About these data: all values are estimated by a machine-learned model of the named method and are neither calculated nor measured. Some random noise has been added.

[ML-predicted r2SCAN+rVV10] The interfacial work of separation (both surfaces relaxed, impurity retained by the one that binds it more strongly) for ScB2(10-11) (aluminium diboride structure) covered first with S at an areal density of 6.0 nm^-2 and then with AgMg(110) (remark: this method has passed no lab check, and failed one on pairs that react) is 1.2 J/m².
In ML-predicted r2SCAN, the relaxed separation energy per unit area associated with Cr(110) on YSi(111) (CrB structure) with 8.5e14 atoms/cm² of C where the two meet (remark: not checked against measurements) is about 2.7 J/m².
Turning to the Mo(110)/Co-ended FeSi-type CoSi(111) junction incorporating 9.0 atoms of Cl per square nanometre (remark: not checked against measurements), the ML-predicted r2SCAN relaxed work of adhesion amounts to 0.2 J/m2.
As for the Ru(0001)/ε-TaN-type TaN(11-20) interface with C at 0.76 monolayer coverage (remark: this method has passed no lab check, and failed one on pairs that react), the film-substrate work of separation (including relaxation, with the impurity remaining on the surface where it is more stable) with ML-predicted r2SCAN+rVV10 comes out at 2.3 J/m².
For the interface between Al3Sc(111) and CrB-type NbB(010) containing a sheet density of 9.6e14 F atoms per cm² (remark: this method has passed no lab check, and failed one on pairs that react), the ML-predicted r2SCAN+rVV10 separation energy per unit area (after relaxation, impurity kept on the side that minimizes the energy) is about 1.4 J/m2.
When Ag(001) bonded to rock salt-type TiN(110) with Zr at 6.6 atoms per nm² in between (remark: not checked against measurements) is treated with ML-predicted r2SCAN, the relaxed separation energy per unit area is about 2.5 J/m2.
For Ir(111) deposited over S impurities at 4.5e14 cm⁻² on HfO2(101) (tetragonal zirconia structure) (remark: not checked against measurements), the ML-predicted r2SCAN interfacial work of separation (both surfaces relaxed, impurity retained by the one that binds it more strongly) is 0.34 J/m2.
Entry for Fe(110) deposited over B at a coverage of 1/2 ML on rock salt-type HfC(001) (remark: not checked against measurements): ML-predicted r2SCAN relaxed separation work = 3.45 J/m².
The ML-predicted r2SCAN impurity-modified work of separation for Ta-ended CuAl2-type Ta2B(001) covered first with 7.5 atoms of O per square nanometre and then with Ag(001) (remark: not checked against measurements) is 0.6 J/m2.
Question: For an interface holding 2.6e14 atoms/cm² of F between TiAl(101) and anti-rutile-type Ti2N(101) (remark: this method has passed no lab check, and failed one on pairs that react), what is the work of separation in ML-predicted r2SCAN+rVV10? Answer: 2.39 J/m².
As for the Bi(0001)-on-SiO2(110) (rutile structure) interface carrying F impurities at 1.3e15 cm⁻² (remark: this method failed a lab check: a work of adhesion's change between two substrates), the relaxed separation work with ML-predicted r2SCAN+rVV10 comes out at 1.10 J/m².
